A machine-learned model estimated all of the following values to approximate the stated functional; they are not calculations or measurements. Some random noise has been added.

Within estimated HSE06, the association energy (energy released on pairing, with all species neutral) for the nearest-neighbour pair of substitutional O on the N site and one H atom in an interstitial position in AlN (P63mc) comes to 1.39 eV.
Entry for bulk 2H-WS2 containing C substituting for S and substitutional C on the W site as nearest neighbours: estimated HSE06 pair binding strength (energy by which the neutral pair lies below its separate neutral constituents) = about 1.73 eV.
System: Bi at a site normally held by N with interstitial Na as its nearest neighbour in GaN (P63mc); functional: estimated HSE06; binding energy (cost of moving the two defects far apart, all species neutral): 0.3 eV.
Entry for one N atom in an interstitial position paired with Ru at a site normally held by In at nearest-neighbour distance in bixbyite In2O3: estimated HSE06 neutral-state binding energy = about 1.9 eV.
The table lists the estimated HSE06 pair dissociation energy (energy needed to split the neutral pair into isolated neutral defects) for an extra H atom between lattice sites captured by a vacancy on the Ge sublattice in quartz-type GeO2 as 5.7 eV.
For the Si-on-Ti substitution with Zr on the Ti sublattice as its nearest neighbour in anatase TiO2, the binding energy (separated minus paired, all defects neutral) expected from estimated HSE06 is 0.62 eV.
At the estimated HSE06 level, the neutral binding energy (referenced to the two isolated neutral defects, positive if pairing is favoured) for the 1NN complex of an interstitial F atom with Si substituting for As in zinc-blende AlAs is 1.5 eV.
The estimated HSE06 data give the neutral-pair binding energy (positive when the pair is more stable than its separate neutral parts) for one Co atom in an interstitial position and Ag substituting for B side by side in BN (F-43m) as about 4.9 eV.
Within estimated HSE06, the defect binding energy (pair and separate parts all uncharged, positive means bound) for La at a site normally held by Cd immediately neighbouring the Br-on-Te substitution in zinc-blende CdTe comes to about 0.12 eV.
The short answer is that the estimated HSE06 neutral-state binding energy for bulk hexagonal BN with one Au atom in place of a host B atom sitting right next to the F-on-N substitution is 7.9 eV.
Density functional theory with estimated HSE06 puts the defect-pair binding energy (all species neutral, positive for attraction) for a complex of O at a site normally held by S and the Y_Mo substitutional defect at nearest-neighbour separation in monolayer MoS2 at 0.54 eV.
In the estimated HSE06 description of Se occupying one P site and Zr on the In sublattice on neighbouring sites in InP, the binding energy (drop in energy from two distant neutral defects to one neutral pair) is 0.62 eV.
We report the estimated HSE06 defect-defect binding energy for a defect pair in MgO (Fm-3m) with the Ti_Mg substitutional defect next to Be on the Mg sublattice (remark: all defects neutral) as 1.3 eV.
Based on estimated HSE06, the defect-defect binding energy for the nearest-neighbour pair of one F atom adsorbed on the sheet and a single As atom replacing Mo in monolayer MoTe2 (remark: all defects neutral) is estimated at 1.2 eV.
